{"formula": "orthorhombic CsMn4AsTe3", "sg": "Amm2", "xc": "ML-hybrid DFT (HSE06)", "estimated band gap [eV]": 2.10}
{"formula": "tetragonal Na4PdI6 (112)", "sg": "P4/mnc", "xc": "ML-r²SCAN+rVV10", "surface energy [J/m2]": 0.23}
{"formula": "interface between amorphous Ga0.6Y0.4O1.29N0.14 and Ge", "xc": "ML-r²SCAN with hybrid band edges", "remark": "a learned potential made the glass; this method failed a lab check", "electron barrier [eV]": 1.36}
{"formula": "triclinic EuZrF7", "sg": "P1", "xc": "ML-r²SCAN0", "static permittivity": 7.9}
{"formula": "orthorhombic GdLa3O6", "sg": "Pmmn", "xc": "ML-hybrid DFT (HSE06)", "energy of formation [eV/atom]": -3.52}
{"formula": "cubic Li2TaAl (331)", "sg": "F-43m", "xc": "ML-RPBE", "adsorption energy of OH by RPBE [eV]": -1.81}
{"formula": "monoclinic calcium indate", "sg": "P21/c", "case": "vacancy on the O sublattice", "xc": "ML-hybrid DFT (HSE06)", "remark": "further charges may be stable", "transition level above valence band (0/-1) [eV]": 3.28}
{"formula": "trigonal AgRhS2", "sg": "P3m1", "xc": "ML-hybrid DFT (HSE06)", "estimated band gap [eV]": 1.51}
{"formula": "hexagonal In3Ir3PdPt (20-21)", "sg": "P63/mmc", "xc": "ML-DFT (r2SCAN)", "surface energy [J/m2]": 1.50}
{"formula": "GaSnTaS5", "sg": "P-1", "xc": "ML-r²SCAN+rVV10", "shear modulus [GPa]": 18.2}
{"formula": "NbN(10-10) (P-6m2)/MgAl2O4(110) (Fd-3m)", "xc": "ML-r²SCAN+rVV10 with HSE06 band edges", "remark": "this method failed a lab check", "electron barrier [eV]": 4.01}
{"formula": "tetragonal La3Co8Ni12As6", "sg": "I4/mmm", "xc": "ML-DFT (r2SCAN)", "bulk modulus [GPa]": 141}
{"formula": "triclinic H22C22SN2O4", "sg": "P1", "case": "temperature: 300", "xc": "ML-DFT (r2SCAN)", "mean lattice thermal conductivity with one isotope of each element at 300 K by the Boltzmann equation in r2SCAN [W/(m K)]": 1.33}
{"formula": "triclinic Mg2Mn4VMoF18 (010)", "sg": "P1", "case": "from the bulk band edges", "xc": "ML-hybrid DFT (HSE06)", "ionization energy [eV]": 6.53}
{"formula": "Sr2SiO4", "sg": "P21/c", "case": "at 300 K", "xc": "ML-DFT (r2SCAN)", "isotopically pure lattice thermal conductivity [W/(m K)]": 1.92}
{"formula": "Ag3Mo/amorphous Al2O3 interface", "xc": "ML-DFT (r2SCAN)", "remark": "a learned potential made the glass; this method failed a lab check", "effective work function [eV]": 4.10}